A fitted model's guesses for possibly hypothetical materials.

Formula; Symmetry; Case; Functional; E_f [eV]
hexagonal RbCuSe; P63/mmc; neutral Cu vacancy, Cu-rich; ML-r2SCAN+rVV10; -0.37
Sr2CuSnTe; P63/mmc; neutral Te vacancy, Te-rich; ML-r2SCAN+rVV10; 4.56
tetragonal Hf3PdO8; I-42m; neutral Hf vacancy, Hf-rich; ML-r2SCAN meta-GGA; 14.42
monoclinic LiAlSi2O6; C2/c; neutral O vacancy, O-rich; ML-r2SCAN meta-GGA; 6.01